Estimates for ideal, clean interfaces

ML-r²SCAN+rVV10 run on cubic CoSi2(110)/FeB-type ZrGe(001) interface finished: work of separation = 2.46 J/m2
ML-r²SCAN+rVV10 run on Cu(001)/Ca-terminated CaSnO3(010) (remark: this method failed a lab check: a work of adhesion's change between two substrates) finished: work of separation = 1.11 J/m2
ML-r²SCAN+rVV10 run on P21/m MoTe2(001) on I4/mmm K2UO4(001) (remark: this method failed a lab check: work of separation) finished: work of separation = 0.3 J/m2
ML-r²SCAN+rVV10 run on CsCl-type TiTc(100)/monoclinic CuAl(11-2) interface finished: work of separation = 4.19 J/m2
ML-r²SCAN+rVV10 run on Im-3m Cr(100) on Pm-3m RuAl(100) finished: work of separation = 7.44 J/m2
ML-r²SCAN+rVV10 run on Fm-3m PtSn2(111) on P21 Te2O5(100) (remark: this method failed a lab check: work of separation) finished: work of separation = 1.72 J/m2
ML-r²SCAN+rVV10 run on hexagonal SrAg5(10-10)/ε-Ni3N(10-11) interface finished: work of separation = 2.62 J/m2
ML-r²SCAN+rVV10 run on α-Al(111)/rhombohedral Ba3Nb2O8(0001) interface (remark: this method failed a lab check: work of separation) finished: work of separation = 0.35 J/m2
ML-r²SCAN+rVV10 run on MAX-phase Zr2InN(10-10)/scheelite-type CaWO4(112) interface (remark: this method failed a lab check: work of separation) finished: work of separation = 1.01 J/m2
ML-r²SCAN+rVV10 run on Sr(001)/rock salt-type TaN(001) (remark: this method has passed no lab check, and failed one on pairs that react) finished: work of separation = 1.27 J/m2
ML-r²SCAN+rVV10 run on tetragonal Pt2Si(100)/cubic KMgF3(100) interface (remark: this method failed a lab check: work of separation) finished: work of separation = 0.52 J/m2
ML-r²SCAN+rVV10 run on cubic MgTe2(100)/tetragonal CaMoO4(112) interface finished: work of separation = 0.6 J/m2
ML-r²SCAN+rVV10 run on hexagonal Cd(0001)/tetragonal Ga2AsP(001) [zincblende (100)] interface (remark: this method failed a lab check: work of separation) finished: work of separation = 1.09 J/m2
ML-r²SCAN+rVV10 run on fcc Cu(100)/cubic KCl(100) interface (remark: this method failed a lab check: work of separation) finished: work of separation = 0.36 J/m2
ML-r²SCAN+rVV10 run on orthorhombic ScSi(010)/hexagonal LaCu2(10-11) interface finished: work of separation = 2.1 J/m2
ML-r²SCAN+rVV10 run on Pm-3m NdZn(100) on Pa-3 RuSe2(100) (remark: this method failed a lab check: work of separation) finished: work of separation = 2.98 J/m2